Approximate values from a learned model for materials that may not exist:

K2TaSbO6 in Fm-3m; ML-DFT (r2SCAN); hole mass 2.21 m₀
monoclinic Lu<sub>2</sub>Sc<sub>4</sub>RuI<sub>2</sub>Cl<sub>8</sub> in C2/c, no. 15; ML-r2SCAN+rVV10; hole mass 4.4 m₀
Sc2CHF in R-3m; ML-r2SCAN+rVV10; hole mass 0.95 m₀
triclinic Fe<sub>2</sub>(C<sub>2</sub>O<sub>4</sub>)(HAsO<sub>4</sub>)<sub>2</sub>·2H<sub>2</sub>O in P-1, no. 2; ML-r2SCAN+U+rVV10; hole mass 11.8 m₀
monoclinic Sr<sub>4</sub>PCl<sub>5</sub> in Cc, no. 9; ML-r2SCAN+rVV10; hole mass 2.77 m₀
monoclinic Nd(CH<sub>3</sub>ON)<sub>2</sub>(HCO<sub>2</sub>)<sub>3</sub> in C2, no. 5; ML-DFT (r2SCAN); hole mass 5.7 m₀
orthorhombic BiIn<sub>2</sub>TaO<sub>8</sub> in F222, no. 22; ML-r2SCAN+U; hole mass 3.5 m₀
Li8ThTe6 in P-4; ML-DFT (r2SCAN); hole mass 1.03 m₀
triclinic Ca<sub>2</sub>NiV<sub>2</sub>O<sub>9</sub> in P-1, no. 2; ML-r2SCAN+U; hole mass 5.8 m₀
tetragonal Tl<sub>2</sub>InGaTe<sub>4</sub> in P4/nbm, no. 125, carriers: holes; ML-HSE06 with spin-orbit coupling where it matters, averaged at 300 K, over all directions; avg. m<sub>h</sub>* at the HSE06 level 0.43 m₀
orthorhombic LuLiOS in Pmmn, no. 59; ML-DFT (r2SCAN); hole mass 0.91 m₀
orthorhombic Ba<sub>2</sub>CaF<sub>6</sub> in Immm, no. 71; ML-DFT (r2SCAN); hole mass 5.3 m₀
K₃RbLi₂Bi₂ in P3m1; ML-r2SCAN+rVV10; hole mass 2.14 m₀
monoclinic Nd<sub>2</sub>NiSnO<sub>6</sub> in P2<sub>1</sub>/c, no. 14; ML-r2SCAN+U; hole mass 2.18 m₀
orthorhombic CaBe<sub>7</sub>Tl<sub>14</sub>F<sub>30</sub> in Iba2, no. 45; ML-DFT (r2SCAN); hole mass 5.0 m₀
trigonal Y<sub>12</sub>Si<sub>5</sub>S<sub>28</sub> in P3, no. 143; ML-DFT (r2SCAN); hole mass 5.8 m₀
KDy2CuO4 in P-3m1; ML-r2SCAN+U; hole mass 5.3 m₀
monoclinic Ba(XeF<sub>2</sub>)<sub>4</sub>(AsF<sub>6</sub>)<sub>2</sub> in P2<sub>1</sub>, no. 4; ML-r2SCAN+rVV10; hole mass 19.0 m₀
monoclinic C<sub>10</sub>H<sub>13</sub>N<sub>5</sub>O<sub>4</sub> in P2<sub>1</sub>, no. 4; ML-r2SCAN+rVV10; hole mass 10.0 m₀
Ge12H9ClN2O in C2; ML-r2SCAN+rVV10; hole mass 1.49 m₀
orthorhombic Rb<sub>2</sub>Y<sub>2</sub>In<sub>2</sub>PbO<sub>9</sub> in Pnma, no. 62; ML-DFT (r2SCAN); hole mass 3.18 m₀
C16H15BrCl3NO2 in P-1; ML-r2SCAN+rVV10; hole mass 10.1 m₀
cubic C<sub>15</sub>H<sub>18</sub>O<sub>3</sub>S in I2<sub>1</sub>3, no. 199; ML-r2SCAN+rVV10; hole mass 13.4 m₀
monoclinic CuNi<sub>2</sub>O<sub>3</sub> in C2/c, no. 15; ML-r2SCAN+U; hole mass 1.97 m₀